| formula | space group | functional | R at λ = 550 nm [%] |
|---|---|---|---|
| HoRu2SnC | P-42m | ML-r²SCAN | 47.3 |